Estimated by a model fitted to DFT

We ran estimated HSE06 on Cl replacing C complexed with O replacing C in zincblende CSi and found that its binding energy (positive if they attract) (Fermi level at mid-gap) is -0.79 eV.